Estimates for ideal, clean interfaces

According to ML-predicted r²SCAN+rVV10, a film of NdCd(100) on MgAu(110) has an interface separation energy of 1.96 J m-2. According to ML-predicted r²SCAN+rVV10, the interface between Os(0001) and MoC(10−10) (remark: this method has passed no lab check, and failed one on pairs that react) has a work of interfacial separation per unit area of 5.39 J m-2. According to ML-predicted r²SCAN+rVV10, a film of fcc Co(111) on LaH2(111) has an interface separation energy of 2.53 J m-2. According to ML-predicted r²SCAN+rVV10, the interface between V(110) and CoSi(001) (remark: this method has passed no lab check, and failed one on pairs that react) has a work of interfacial separation per unit area of 4.96 J m-2.